These calculated values have been blurred a little, so none is exact

With approximate HSE06, we obtain for substitutional Al on the Hf sublattice next to La substituting for Hf in monoclinic HfO2 (remark: the host may rearrange around Al_Hf–La_Hf(+1); a lower state of Al_Hf–La_Hf(+1) may be missing; the host may rearrange around Al_Hf–La_Hf(0)) a +1/0 charge-state transition energy above the VBM of 0.16 eV.